Estimates, from a fitted model

For each compound: ML-estimated band gap [electron-volts]; ML-estimated bulk modulus [GPa]; ML-estimated heat of formation [eV/atom]; ML-estimated static relative permittivity
Ge0.19Sn0.81S | 1.28 34.4 -0.49 29.7
KLiCdS2 | 2.92 36.3 -1.21 9.7
Cs2SnI5.3Cl0.7 | 1.32 10.4 -1.13 8.8
GaAgHg2Se4 (space group Pmn2_1) | 0.67 50 -0.36 16.7
Tl2Cd3O4 | 2.14 55 -1.03 17.2
RbCuSe4 | 1.27 20.0 -0.47 11.1
MgSrGeSe4 | 2.41 35.4 -1.24 10.3
CdBrCl | 5.03 21.9 -1.23 8.8